Surrogate-model predictions

| Compound | Functional | Remark | Work of separation [J/m²] |
|---|---|---|---|
| Pnma LaInO3(001) on I-42d CuInSe2(110) | surrogate r²SCAN+rVV10 | - | 1.15 |
| antifluorite magnesium silicide (110) deposited on cubic copper niobium selenide (110) | surrogate r²SCAN+rVV10 | - | 0.94 |
| Sr(111) on HfSi(111) (FeB structure) | surrogate r²SCAN+rVV10 | this method has passed no lab check, and failed one on pairs that react | 1.62 |
| I4/mcm Fe2B(001) on Fm-3m HfN(100) | surrogate r²SCAN+rVV10 | - | 3.07 |
| fcc thorium (100) deposited on silica (100) (P41212) | surrogate r²SCAN+rVV10 | this method failed a lab check: work of separation | 2.7 |
| P-6m2 WN(10-10) on Pbam Y4C5(010) | surrogate r²SCAN+rVV10 | - | 2.06 |
| RuAl(110) on LaInO3(010) (orthorhombic perovskite structure) | surrogate r²SCAN+rVV10 | this method failed a lab check: a work of adhesion's change between two substrates | 2.55 |
| hexagonal zirconium (0001) deposited on hexagonal Ti2InN (0001) | surrogate r²SCAN+rVV10 | - | 4.01 |
| P63/mmc Mg(10-10) on Fd-3m YPt2(111) | surrogate r²SCAN+rVV10 | - | 3.01 |
| cubic trimolybdenum silicide (111) deposited on hexagonal Al5C3N (0001) | surrogate r²SCAN+rVV10 | this method failed a lab check: work of separation | 2.8 |
| cobalt aluminide (110)/FeSi-type rhodium silicide (110) | surrogate r²SCAN+rVV10 | this method has passed no lab check, and failed one on pairs that react | 3.34 |
| B2 TiTc (100) deposited on rosiaite-type lead metaantimonate (11-20) | surrogate r²SCAN+rVV10 | this method failed a lab check: work of separation | 3.59 |